Surrogate-model predictions for possibly hypothetical materials (not simulated directly):

The (311) surface of orthorhombic SnCs<sub>3</sub>S<sub>6</sub> (space group P222) was studied in ML-r2SCAN, where its valence band maximum below the vacuum level equals 4.0 eV. Within ML-r2SCAN+rVV10, cubic ZnGa<sub>2</sub>O<sub>4</sub>(100)/cubic AlSb(100), fit 4 (remark: this method failed a lab check) is found to have an interfacial work of separation of 2.4 J/m².